Estimates for ideal, clean interfaces

ReB2(10−10)–Rh(001) interface by ML-predicted r2SCAN+rVV10 (remark: this method has passed no lab check, and failed one on pairs that react) → work of separation 5.6 J/m²
P42/mnm RuO2(101) grown on P-3m1 Ag2BaS2(10-11) by ML-predicted r2SCAN+rVV10 (remark: this method failed a lab check: work of separation) → work of separation 0.7 J/m²